{"compound": "Sc2HfO3", "space_group": "I4/mmm", "method": "ML-r2SCAN+rVV10", "fraction of incident sunlight absorbed by an opaque specimen [%]": 38.1}
{"compound": "orthorhombic Mo₆NiRu₅", "space_group": "Immm, no. 71", "method": "ML-r2SCAN", "fraction of incident sunlight absorbed by an opaque specimen [%]": 30.3}
{"compound": "Sc3MoRh4", "space_group": "I4/mmm", "method": "ML-r2SCAN", "fraction of incident sunlight absorbed by an opaque specimen [%]": 40.3}
{"compound": "hexagonal SrNi₂Co₃", "space_group": "P6/mmm, no. 191", "method": "ML-r2SCAN", "fraction of incident sunlight absorbed by an opaque specimen [%]": 36.4}
{"compound": "rhombohedral ScHg₂Mg₉", "space_group": "R3m, no. 160", "method": "ML-r2SCAN", "fraction of incident sunlight absorbed by an opaque specimen [%]": 27.3}
{"compound": "TaV2C", "space_group": "C2/m", "method": "ML-r2SCAN", "fraction of incident sunlight absorbed by an opaque specimen [%]": 41.9}
{"compound": "monoclinic SrAg₃Zn", "space_group": "P2₁/m, no. 11", "method": "ML-r2SCAN", "fraction of incident sunlight absorbed by an opaque specimen [%]": 24.5}
{"compound": "CaMg3Sc2Ga3", "space_group": "P-3m1", "method": "ML-r2SCAN", "fraction of incident sunlight absorbed by an opaque specimen [%]": 43.7}
{"compound": "cubic PtCr₂S₄", "space_group": "Fd3̄m, no. 227", "method": "ML-r2SCAN", "fraction of incident sunlight absorbed by an opaque specimen [%]": 61.1}
{"compound": "rhombohedral Zr₄Ta₂Sb₃Mo₆N₆", "space_group": "R3m, no. 160", "method": "ML-r2SCAN", "fraction of incident sunlight absorbed by an opaque specimen [%]": 42.1}
{"compound": "Hf2Pd3Ni2", "space_group": "C2/m", "method": "ML-r2SCAN+rVV10", "fraction of incident sunlight absorbed by an opaque specimen [%]": 45.0}
{"compound": "tetragonal Sr₂Pd₃AgSn₄", "space_group": "P4̄m2, no. 115", "method": "ML-r2SCAN", "fraction of incident sunlight absorbed by an opaque specimen [%]": 32.9}
{"compound": "Ag2ZrIn", "space_group": "Fm-3m", "method": "ML-r2SCAN", "fraction of incident sunlight absorbed by an opaque specimen [%]": 50.3}
{"compound": "trigonal CaZr₂Al₃Sn₅Sb₁₀", "space_group": "P3, no. 143", "method": "ML-r2SCAN", "fraction of incident sunlight absorbed by an opaque specimen [%]": 49.0}
{"compound": "rhombohedral Bi₈CAs₃Se₃", "space_group": "R3̄m, no. 166", "method": "ML-r2SCAN", "fraction of incident sunlight absorbed by an opaque specimen [%]": 37.1}
{"compound": "tetragonal Zr₄RhZn₃", "space_group": "P4/mmm, no. 123", "method": "ML-r2SCAN", "fraction of incident sunlight absorbed by an opaque specimen [%]": 42.4}